Surrogate-model predictions

Q: What does ML-predicted r2SCAN+rVV10 give for a film of iridium(001) on gallium nitride (10−10) (remark: this method failed its lab check)?
A: The interface separation energy is 3.02 J/m^2.

Q: What does ML-predicted r2SCAN+rVV10 give for Pm-3m TaIr3(110) on top of P6/mmm yttrium disilicide (10-10)?
A: The work of separation per unit area is 4.8 J/m^2.

Q: What does ML-predicted r2SCAN+rVV10 give for Fm-3m hafnium nitride (100) on top of Pnma Ir2Si(001)?
A: The work of separation per unit area is 3.32 J/m^2.

Q: What does ML-predicted r2SCAN+rVV10 give for C2/m Sr2Ru3O10(100) on top of I41/amd scandium phosphate (100) (remark: this method failed a lab check: work of separation)?
A: The work of separation per unit area is 0.76 J/m^2.

Task: estimate the ML-predicted r2SCAN+rVV10 result for P63/mmc rhodium monotelluride (10-10) on top of P4/mmm CoPt(001).
Answer: work of separation per unit area 2.67 J/m^2

Task: estimate the ML-predicted r2SCAN+rVV10 result for P63/mmc Ti2GaN(0001) on Cmcm ScGe2(021).
Answer: work of separation per unit area 3.89 J/m^2

Q: What does ML-predicted r2SCAN+rVV10 give for Pm-3m yttrium hexaboride (111) on top of Pm-3m BaMoO3(111)?
A: The work of separation per unit area is 3.25 J/m^2.

Q: What does ML-predicted r2SCAN+rVV10 give for Im-3m lithium(110) on top of P-6m2 molybdenum monocarbide (11-20)?
A: The work of separation per unit area is 2.48 J/m^2.

Task: estimate the ML-predicted r2SCAN+rVV10 result for P4/mbm Nb3Si2(111) on top of P-3m1 silicon ditelluride (01-11).
Answer: work of separation per unit area 2.95 J/m^2

Task: estimate the ML-predicted r2SCAN+rVV10 result for P-6m2 molybdenum monocarbide (10-10) on top of Fm-3m lanthanum nitride (100) (remark: this method failed a lab check: work of separation).
Answer: work of separation per unit area 1.73 J/m^2

Task: estimate the ML-predicted r2SCAN+rVV10 result for P63/mmc Cr2AlC(10-10) on P63/mmc WS2(0001) (remark: this method failed a lab check: work of separation).
Answer: work of separation per unit area 0.47 J/m^2

Q: What does ML-predicted r2SCAN+rVV10 give for Cmc21 WP2(010) on P63mc ZnO(10-10) (remark: this method failed a lab check: work of separation)?
A: The work of separation per unit area is 1.39 J/m^2.

Task: estimate the ML-predicted r2SCAN+rVV10 result for I4/mmm ZrAl3(001) on Pm-3n Mo3Ge(100).
Answer: work of separation per unit area 3.58 J/m^2

Q: What does ML-predicted r2SCAN+rVV10 give for P63/mmc ruthenium(0001) on top of P3121 gallium phosphate (10-10) (remark: this method failed a lab check: work of separation)?
A: The work of separation per unit area is 1.23 J/m^2.

Q: What does ML-predicted r2SCAN+rVV10 give for Pm-3m PrHg(100) on top of P6/mmm zirconium diboride (11-20)?
A: The work of separation per unit area is 3.17 J/m^2.

Q: What does ML-predicted r2SCAN+rVV10 give for P6/mmm yttrium diboride (11-20) on top of Fm-3m gold(100)?
A: The work of separation per unit area is 2.86 J/m^2.